These calculated values have been blurred a little, so none is exact

When the Li(i)–Si(Hf) pair in m-HfO2 is calculated with approximate HSE, the (+/-) level relative to the valence band maximum is 4.7 eV.